compound & symmetry & system & functional & remark & result \\
\hline
Li2MnVF6 & R3 & (0001) surface, from the bulk band edges & ML-HSE & - & valence band maximum below the vacuum level 4.71 eV \\
cubic RaSrCdWO6(110) slab & F-43m, cubic & - & ML-r²SCAN & - & valence band maximum below the vacuum level 5.70 eV \\
InP(100)/Ni$_4$B$_3$ interface & - & - & ML-r²SCAN & - & γ$_{int}$ 1.07 J/m2 \\
Sc4Re3O12 & P-1 & (01-2) surface & ML-r²SCAN & - & surface formation energy 1.33 J/m2 \\
(100)-oriented olivine-type Ca$_2$SiS$_4$ surface & - & - & ML-r²SCAN & - & valence band maximum below the vacuum level 5.97 eV \\
amorphous Si62Mg19Al11B8 oxynitride with 20% N & - & - & ML-r²SCAN & a learned potential made the glass & total dielectric constant (electronic + ionic) 6.26 \\
solid solution of barium in aluminum at a temperature of 650 K & - & - & ML-r²SCAN & - & free energy of solute segregation to grain boundaries -2.23 eV \\
tetragonal Sn(100)/zircon-type HfSiO$_4$(110) Schottky contact & - & - & ML-r²SCAN+rVV10 with HSE06 band edges & this method failed a lab check & φ$_{Bn}$ 2.25 eV \\
YVO4 & I41/amd & Ga on O's site & ML-HSE & further charges may be stable & (0/−1) acceptor level above the valence band 3.88 eV \\
CoHPO$_3$·H$_2$O & P1, no. 1 & - & ML-r²SCAN+U+rVV10 & - & bulk modulus K 33.7 GPa \\
Na3As & P63/mmc & - & ML-r²SCAN and r²SCAN+rVV10 & - & static dielectric constant 12.5 \\
amorphous Si$_{0.64}$Ti$_{0.32}$Sr$_{0.04}$O$_{1.96}$ & - & - & ML-r²SCAN & a learned potential made the glass & E$_{form}$ -2.98 eV atom⁻¹ \\
InAs/Zn0.8125Cd0.1875Se0.875Te0.125 on InP(001) & - & - & ML-HSE06+SOC & this method failed a lab check & valence-band edge of InAs above that of Zn$_{0.8125}$Cd$_{0.1875}$Se$_{0.875}$Te$_{0.125}$ 0.75 eV \\
PaMgCSb & P4/nmm & neutral C vacancy, C-rich & ML-r²SCAN & - & E$_f$ 1.31 eV \\
C12H9BrClN3O3 & Cc & (010) surface & ML-r²SCAN & - & valence band maximum below the vacuum level 5.62 eV \\
2L-Pt(OH)$_2$ & - & - & ML-r²SCAN+rVV10 & this method failed a lab check & reversible work of separation per unit interface area 0.723 J/m2 \\
KBaCu2F9 & Pna21 & - & ML-r²SCAN & - & hole effective mass 25.8 mₑ \\
amorphous Hf0.9Ge0.1O1.38N0.35 on 4H-SiC & - & - & ML-r²SCAN with hybrid band edges & a learned potential made the glass; this method failed a lab check & electron barrier height 0.42 eV \\
Ag5Te2Se & C2/c & - & ML-r²SCAN+rVV10 & - & bulk modulus K 45.3 GPa \\
CuAu(101) coating on La-terminated La$_2$SiO$_5$(010) & - & - & ML-r²SCAN+rVV10 with HSE06 band edges & - & φ$_{Bn}$ 2.86 eV \\
amorphous Si$_{0.35}$W$_{0.35}$Ti$_{0.3}$O$_{2.35}$ & - & - & ML-r²SCAN+rVV10 & a learned potential made the glass & modulus of elasticity in tension 50.5 GPa \\
Nb$_5$Ru$_4$B & P4mm, no. 99 & - & ML-r²SCAN & - & estimated E$_{gap}$ 0.00 eV \\
YNiIn$_3$ & I4mm, no. 107 & - & ML-r²SCAN & - & electron-phonon resistivity at 300 K 18.1 μΩ-cm \\
Li$_4$WO$_5$ & P-1, no. 2 & H interstitial & ML-DD-RSH-CAM & further charges may be stable & (+1/0) donor level above the valence band 4.99 eV \\
monoclinic La6GdAg6SnClO20 & Cm, monoclinic & - & ML-r²SCAN & - & bulk modulus K 113 GPa \\
monolayer Bi2Te3 on Au(100) & - & - & ML-r²SCAN+rVV10 & - & rigid work of separation 0.86 J/m2 \\
Dy$_5$Bi$_4$Te & I4/m, no. 87 & - & ML-r²SCAN, quasi-harmonic to first order & - & r2SCAN-calculated average linear thermal expansivity at T = 300 K 11.5 10⁻⁶/K \\
Ba$_6$PdSe$_5$ & C2/m, no. 12 & - & ML-r²SCAN+rVV10 & - & G 21.4 GPa \\
ordered ZnS$_{0.25}$Se$_{0.75}$ & R3m, no. 160 & V$_\text{Zn}$ migration, ion charge: 2, path: the easiest & ML-HSE06 on a learned potential's paths & - & E$_m$ 1.17 eV \\
CrV$_3$O$_9$ & C2/c, no. 15 & absolute temperature 300 K & ML-r²SCAN & - & phonon thermal conductivity of the isotopically pure crystal 2.91 W m-1 K-1 \\
rhombohedral SmSI(0001)/trigonal CaCd$_2$As$_2$(0001) & - & - & ML-r²SCAN+rVV10 with HSE06 band edges & 4f levels left out & valence-band edge of SmSI above that of CaCd$_2$As$_2$ -2.71 eV \\
Na$_2$CoSeS & C2/c, no. 15 & - & ML-rev-vdW-DF2 & - & estimated E$_{gap}$ 0.70 eV \\